{"compound": "tetragonal MgF2(100) on top of orthorhombic Ag2GeS3(110)", "method": "ML-r²SCAN+rVV10", "shortest distance across [Å]": 2.2}
{"compound": "tetragonal TaAs(101) on top of chalcopyrite CuAlTe2(001)", "method": "ML-r²SCAN+rVV10", "shortest distance across [Å]": 2.4}
{"compound": "cubic PbF2(111) on top of cubic PbF2(111), lattice match 3", "method": "ML-r²SCAN+rVV10", "shortest distance across [Å]": 2.5}
{"compound": "P-31m Ta2N(10-10) on Fd-3m Si(110)", "method": "ML-r²SCAN+rVV10", "shortest distance across [Å]": 2.1}
{"compound": "tetragonal SnF4(001) on top of tetragonal V8N(100)", "method": "ML-r²SCAN+rVV10", "shortest distance across [Å]": 1.9}
{"compound": "Fm-3m LaTe(100) on Pbcn AlTaO4(010)", "method": "ML-r²SCAN+rVV10", "shortest distance across [Å]": 2.4}
{"compound": "H-phase Ti2AlN(0001) on top of tetragonal TiAl3(001)", "method": "ML-r²SCAN+rVV10", "shortest distance across [Å]": 2.7}
{"compound": "body-centered cubic W(100) on top of tetragonal Ba2SnO4(001)", "method": "ML-r²SCAN+rVV10", "shortest distance across [Å]": 2.0}
{"compound": "tetragonal SnO(001) on top of rhombohedral SrNiF6(11-20)", "method": "ML-r²SCAN+rVV10", "shortest distance across [Å]": 2.3}
{"compound": "monoclinic As2Te3(100) on top of tetragonal SnO2(110)", "method": "ML-r²SCAN+rVV10", "shortest distance across [Å]": 2.6}
{"compound": "orthorhombic AlInN2(010) [wurtzite (10-10)] on top of rhombohedral InBO3(10-11)", "method": "ML-r²SCAN+rVV10", "shortest distance across [Å]": 2.1}
{"compound": "Im-3m Li(100) on F-43m InP(110)", "method": "ML-r²SCAN+rVV10", "shortest distance across [Å]": 2.4}
{"compound": "α-Co2Si(001) on top of hexagonal BN(0001)", "method": "ML-r²SCAN+rVV10", "shortest distance across [Å]": 2.4}
{"compound": "cubic ZnGa2O4(111) on top of tetragonal CuInSe2(103)", "method": "ML-r²SCAN+rVV10", "shortest distance across [Å]": 2.1}
{"compound": "4H SiC(10-10) on top of cubic ZnTe(111)A, lattice match 4", "method": "ML-r²SCAN+rVV10", "shortest distance across [Å]": 2.0}
{"compound": "I4/mcm Ta2B(101) on Ia-3 Gd2O3(110)", "method": "ML-r²SCAN+rVV10", "shortest distance across [Å]": 2.0}
{"compound": "tetragonal NbAs(103) on top of orthorhombic GeS(100)", "method": "ML-r²SCAN+rVV10", "shortest distance across [Å]": 2.7}
{"compound": "rhombohedral GeSb2Te4(0001) on top of orthorhombic Ag2SO4(111)", "method": "ML-r²SCAN+rVV10", "shortest distance across [Å]": 2.8}
{"compound": "P63/mmc WSe2(0001) on Amm2 BaTiO3(010)", "method": "ML-r²SCAN+rVV10", "shortest distance across [Å]": 3.0}
{"compound": "hexagonal YSi2(10-10) on top of hexagonal Sm(0001)", "method": "ML-r²SCAN+rVV10", "shortest distance across [Å]": 2.8}
{"compound": "rhombohedral SrSn2As2(0001) on top of cubic Mo3Si(110)", "method": "ML-r²SCAN+rVV10", "shortest distance across [Å]": 2.7}
{"compound": "hexagonal Re(0001) on top of cubic SrIn2O4(111), lattice match 2", "method": "ML-r²SCAN+rVV10", "shortest distance across [Å]": 2.1}
{"compound": "orthorhombic CaCl2(010) on top of trigonal SiO2(10-10)", "method": "ML-r²SCAN+rVV10", "shortest distance across [Å]": 2.0}
{"compound": "orthorhombic BaCl2(001) on top of hexagonal Ba4Ta2O9(10-10)", "method": "ML-r²SCAN+rVV10", "shortest distance across [Å]": 2.6}